Values estimated by a neural network for known or invented materials (not first-principles results):

Q: What does ML-r2SCAN+rVV10 give for LuAgTe2 (P-3m1) (at 300 K)?
A: The heat capacity weighted anharmonic linewidth percent of frequency is 6.9.

Q: What does ML-DFT (r2SCAN) give for Pd₃SrSb₂ (C2/m)?
A: The highest plasma frequency is 4.1 eV.

Task: estimate the ML-DFT (r2SCAN) result for SnPdNb (Cmmm).
Answer: elastic constant (C44) 57 GPa

Q: What does ML-r2SCAN shifted to the HSE06 gap give for Ga₃LaSrO₇ (Cmm2)?
A: The birefringence at long wavelengths is 0.04.

Q: What does ML-r2SCAN+U and HSE06 give for BaSrCr₂Ge₂Pt₂O₁₂ (C2/c)?
A: The birefringence is 0.20.

Q: What does ML-DFT (r2SCAN) give for Co₂Tm₂SrP₁₂ (P4₁2₁2)?
A: The Debye temperature of the mean phonon frequency is 506 K.

Task: estimate the ML-r2SCAN shifted to the HSE06 gap with spin–orbit coupling result for RbKNa2Cl4 (P2/m).
Answer: refractive index at long wavelengths 1.57

Q: What does ML-DFT (r2SCAN) give for SnCoMn (F4̄3m)?
A: The lead of parallel spins over the best other order is 26 meV per magnetic atom.